Surrogate-model predictions

{"formula": "α-Al2O3", "case": "Be_Al–F_O", "xc": "ML-DFT-HSE06", "remark": "shallow levels aren't counted", "(0/2-) thermodynamic transition level above the valence band edge [eV]": 7.96}